{"formula": "TaCr2Se2S4", "sg": "P3m1", "xc": "ML-r2SCAN+rVV10", "ħω_p [eV]": 1.26}